orthorhombic Ba$_{3}$In$_{5}$ (space group No. 63)
functional: ML-r²SCAN
elastic stiffness C66: 22.1 GPa

orthorhombic Cs$_{2}$Se (space group No. 62)
functional: ML-r²SCAN+rVV10
elastic stiffness C66: 6.4 GPa

tetragonal LaGd$_{2}$InC (space group No. 123)
functional: ML-r²SCAN
elastic stiffness C66: 49.3 GPa

monoclinic ZnBa$_{2}$Se$_{3}$ (space group No. 9)
functional: ML-r²SCAN+rVV10
elastic stiffness C66: 23.0 GPa

orthorhombic Ni$_{6}$Zn$_{5}$Ge (space group No. 71)
functional: ML-r²SCAN
elastic stiffness C66: 98.5 GPa

orthorhombic Hf$_{6}$Ti$_{4}$Mn$_{11}$V$_{6}$ (space group No. 65)
functional: ML-r²SCAN
elastic stiffness C66: 63.3 GPa

Rb6Mn3O5F17 (space group Immm)
functional: ML-r²SCAN+U
elastic stiffness C66: 10.5 GPa

orthorhombic Ca$_{4}$MgAg$_{3}$ (space group No. 47)
functional: ML-r²SCAN
elastic stiffness C66: 20.7 GPa